Crystal	Space group	Case	Theory	Remark	Result
Nb3Ta3C5	Cm	-	ML-r²SCAN	-	bulk modulus 275 GPa
Al2VLa	R-3m	V–Al antisite pair, charge: 0	ML-r²SCAN	-	close anti-site pair energy 1.0 eV
Ga4CaO7	C2/c	interstitial calcium (Ca_i) diffusion, ion charge: 2, path: the easiest	ML-r2SCAN on a learned potential's paths	-	activation barrier for hopping 0.7 eV
InGeIr3Pd3	I4/mmm	-	ML-r²SCAN	-	ΔHf -0.2 eV atom⁻¹
Zn–Ti–Al–O glass (21.9 at.% Zn, 15.3 at.% Ti, 4.1 at.% Al and 58.7 at.% O)	-	-	ML-r2SCAN+rVV10	a learned potential made the glass	elastic modulus 106 GPa
In0.6875Ga0.3125As0.4375P0.5625/Al0.9375Ga0.0625As0.3125Sb0.6875 heterostructure (substrate: InP(001))	-	-	ML-HSE06 with spin–orbit coupling	this method failed a lab check	valence band offset of In0.6875Ga0.3125As0.4375P0.5625 with respect to Al0.9375Ga0.0625As0.3125Sb0.6875 -0.4 eV
iridium(001) bonded to dititanium nitride (110)	-	-	ML-r2SCAN+rVV10	this method failed a lab check	work of separation 5.1 J/m²
K2Be5As4	Cmcm	(130) surface	ML-r2SCAN+rVV10	-	E_vac − E_VBM 3.7 eV
Mn3Ge2SbPd8	P3m1	(11-20) surface	ML-r²SCAN	-	γ_surf 1.2 J/m²
CuPd(110) on TiB(210) (FeB structure)	-	-	ML-r2SCAN+rVV10	this method failed a lab check	work of separation 4.0 J/m²
Zn6NiLa2	P-3	-	ML-r²SCAN	-	ΔHf -0.3 eV atom⁻¹
Gd2H7Br2MnBO2	C2/c	-	ML-r2SCAN+U+rVV10	-	predicted E_gap 2.6 eV
BL MnSe2	-	-	ML-r2SCAN+rVV10	this method failed a lab check	work of separation 0.32 J/m²
NbLaBaO5	Pna21	-	ML-r2SCAN+U	without LO-TO splitting	highest optical phonon frequency at Γ 826 cm^-1
Fe3Zn2Mg2Si3Se7	P-3m1	temperature: 300	ML-r2SCAN+rVV10	-	direction-averaged phonon thermal conductivity of the isotopically pure crystal at 300 K from the Boltzmann transport equation with r2SCAN 5 W/m-K
AgK2Sb	Cmcm	sulfur incorporated on the antimony sublattice	ML-HSE	further charges may be stable	(+1/0) level relative to the valence band maximum 1.6 eV
CoNa15Si2Se3O6	P213	-	ML-r²SCAN	without LO-TO splitting	highest optical phonon frequency at Γ 823 cm^-1
(110)-oriented AlNa5KAs3 surface	P21/c	from the bulk band edges	ML-r²SCAN	-	E_vac − E_VBM 2.7 eV
(112)-oriented GaInAs2 surface	P-4m2	from the bulk band edges	ML-HSE	-	E_vac − E_VBM 5.2 eV
a-Lu0.9Sn0.1O0.94N0.4/4H-SiC interface	-	-	ML-r2SCAN with hybrid band edges	a learned potential made the glass; this method failed a lab check	conduction-band offset ΔEc (Lu0.9Sn0.1O0.94N0.4 minus 4H-SiC) -0.6 eV
vanadium(110)–1L-GaSe interface	-	-	ML-r2SCAN+rVV10 with HSE06 band edges	this method failed a lab check	ΦBn 1.5 eV
AgLaCaF6	P3	neutral fluorine vacancy defect, μ_F at the F-rich limit	ML-r²SCAN	-	ΔEf 5.5 eV
CrSc5Ge3O15	P21/m	-	ML-HSE	-	optical permittivity ε_opt 3.8
glassy FeTaSiP (atomic ratio Fe:Ta:Si:P = 52:10:28:10)	-	-	ML-r²SCAN	a learned potential made the glass; the modulus is about 15% above a fully relaxed glass's	elastic modulus 170 GPa
strontium iodide (SrI2)	Ibam	(010) facet	ML-r2SCAN+rVV10	-	E_vac − E_VBM 6.6 eV
t-zirconium dioxide	-	zirconium vacancy defect, at the defect's most favorable μ limit	ML-r2SCAN with HSE06 band edges	further charges may be stable	defect formation energy at mid-gap 1.8 eV
In0.5Al0.5As0.75Sb0.25/In0.4375Al0.5625As0.75Sb0.25 heterostructure (substrate: GaSb(001))	-	-	ML-HSE06 with spin–orbit coupling	this method failed a lab check	conduction band offset of In0.4375Al0.5625As0.75Sb0.25 with respect to In0.5Al0.5As0.75Sb0.25 0.1 eV
BL Ag2Pt(SeH)6	-	-	ML-r2SCAN+rVV10	this method failed a lab check	work of separation 0.37 J/m²
CaCdCu2Se4	I-42m	-	ML-HSE	-	predicted E_gap 0.0 eV
(201)-oriented BiAlPd6 surface	P4/mmm	-	ML-r²SCAN	-	WF 4.6 eV
ruthenium aluminide (110) bonded to scandium phosphate (100)	-	-	ML-r2SCAN+rVV10	this method failed a lab check	work of separation 0.8 J/m²
Mn2ErGe2	I4/mmm	-	ML-r²SCAN	-	mean linear CTE at 300 K 13 ppm/K